Machine-learning estimates for possibly hypothetical materials (not calculations)

ML-r²SCAN run on La2AuAg [Fm-3m], (111) surface finished: work function = 2.7 eV
ML-r²SCAN+rVV10 run on AuHgCdTe3 [C2/m], (11-8) surface finished: work function = 5.1 eV